Estimated by a model fitted to DFT

When LaPt2(111) on top of Zn2PN3(100) is calculated with ML-r2SCAN+rVV10 (remark: this method failed a lab check: work of separation), the work of separation per unit area is 1.84 J/m2. When HfH2(112) on top of PbZrO3(100) is calculated with ML-r2SCAN+rVV10 (remark: this method failed a lab check: work of separation), the work of separation per unit area is 1.25 J/m2. When Cu3Sn(100) on top of CuGaS2(101) is calculated with ML-r2SCAN+rVV10 (remark: this method failed a lab check: work of separation), the work of separation per unit area is 0.89 J/m2. When Fm-3m YH2(110) on P-62m TaN(10-11) is calculated with ML-r2SCAN+rVV10, the work of separation per unit area is 2.14 J/m2. We ran ML-r2SCAN+rVV10 on CoAl(110) on top of Cr3C(010) and found that its work of separation per unit area is 4.92 J/m2. We ran ML-r2SCAN+rVV10 on Ag(110) on top of Sr4P2O(001) (remark: this method failed a lab check: work of separation) and found that its work of separation per unit area is 1.14 J/m2. We ran ML-r2SCAN+rVV10 on Ba3V2O8(0001) on top of B6P(0001) and found that its work of separation per unit area is 0.34 J/m2. We ran ML-r2SCAN+rVV10 on TmOI(001) on top of AlNbO4(20-1) and found that its work of separation per unit area is 0.23 J/m2. We ran ML-r2SCAN+rVV10 on P-3m1 Zr5Te6(11-20) on I4/m Nb5Se4(100) and found that its work of separation per unit area is 0.8 J/m2. We ran ML-r2SCAN+rVV10 on NiSi(111) on top of TaN(10-10) (P-6m2) and found that its work of separation per unit area is 2.28 J/m2. We ran ML-r2SCAN+rVV10 on Ta(100) on top of Cu3Au(100) and found that its work of separation per unit area is 3.97 J/m2. We ran ML-r2SCAN+rVV10 on YNi2(111) on top of TiB2(10-11) and found that its work of separation per unit area is 3.46 J/m2. We ran ML-r2SCAN+rVV10 on V(110) deposited on cubic perovskite-type KTaO3(110) (remark: this method failed a lab check: a work of adhesion's change between two substrates) and found that its interface separation energy is 2.29 J/m2. We ran ML-r2SCAN+rVV10 on W5Si3(110) on top of Tm(10-11) and found that its work of separation per unit area is 3.63 J/m2. We ran ML-r2SCAN+rVV10 on Cmcm ZrSi(010) on I4/mmm NbGa3(101) and found that its work of separation per unit area is 2.82 J/m2. When Al(001) deposited on Ti-terminated 211 MAX-type Ti2GaC(0001) is calculated with ML-r2SCAN+rVV10 (remark: this method has passed no lab check, and failed one on pairs that react), the interface separation energy is 4.07 J/m2. When PtIn2(111) on top of ZnTe(111)B is calculated with ML-r2SCAN+rVV10 (remark: this method failed a lab check: work of separation), the work of separation per unit area is 0.98 J/m2. When TiB2(10-12) on top of PbSe(111) is calculated with ML-r2SCAN+rVV10 (remark: this method failed a lab check: work of separation), the work of separation per unit area is 2.18 J/m2. When TaB(010) on top of CuS(0001) is calculated with ML-r2SCAN+rVV10, the work of separation per unit area is 4.01 J/m2. We ran ML-r2SCAN+rVV10 on Au(100) on top of Cu2GeTe3(010) and found that its work of separation per unit area is 1.15 J/m2. When SrGa4O7(100) on top of GaO2H(100) is calculated with ML-r2SCAN+rVV10, the work of separation per unit area is 1.35 J/m2. We ran ML-r2SCAN+rVV10 on hexagonal YSi2(11-20) on top of hexagonal CdS(0001)B (remark: this method failed a lab check: work of separation) and found that its work of separation per unit area is 1.18 J/m2. When HfMo2(110) on top of MgSc2S4(110) is calculated with ML-r2SCAN+rVV10 (remark: this method failed a lab check: work of separation), the work of separation per unit area is 2.33 J/m2. We ran ML-r2SCAN+rVV10 on YAg(111) on top of Co2FeAl(111) and found that its work of separation per unit area is 3.39 J/m2. When Pmmn CuTe(001) on P6/mmm YB2(11-20) is calculated with ML-r2SCAN+rVV10, the work of separation per unit area is 1.15 J/m2. When YGe3(001) on top of ThNi2(10-11) is calculated with ML-r2SCAN+rVV10, the work of separation per unit area is 2.78 J/m2. When P6/mmm NdGa2(10-11) on P63/mmc Nb2AlC(0001) is calculated with ML-r2SCAN+rVV10, the work of separation per unit area is 3.43 J/m2. We ran ML-r2SCAN+rVV10 on P63/mmc MoSe2(0001) on Fm-3m Mg2Sn(111) and found that its work of separation per unit area is 0.47 J/m2. When YOF(0001) on top of SrH2(001) is calculated with ML-r2SCAN+rVV10, the work of separation per unit area is 0.66 J/m2. When Pd3Te2(010) on top of FeB(210) is calculated with ML-r2SCAN+rVV10, the work of separation per unit area is 2.18 J/m2. We ran ML-r2SCAN+rVV10 on PdSe2(001) on top of BaMg2Sb2(0001) and found that its work of separation per unit area is 0.57 J/m2. When NiB(010) on top of MgGeO3(110) is calculated with ML-r2SCAN+rVV10 (remark: this method failed a lab check: work of separation), the work of separation per unit area is 0.68 J/m2.